# Output of a DFT surrogate

ML-DFT-r2SCAN gives Ag4 Cd1 Ge2 S7 (space group Cc, no. 9) an electron polaron binding of 13 meV.
ML-DFT-r2SCAN gives HfTlCuSeS2 (space group Pm) an electron polaron binding of 38 meV.
ML-DFT-r2SCAN gives BeF2 (space group P42/mnm) an electron polaron binding of 273 meV.
ML-DFT-r2SCAN gives O3 Sr2 Zn1 (space group Imm2, no. 44) an electron polaron binding of 109 meV.